> what's the room-temperature ML-estimated thermal conductivity of Tb3GaBi10O21?
1.0 W/(m K)
> what's the room-temperature ML-estimated thermal conductivity of AgF7Sm2?
1.5 W/(m K)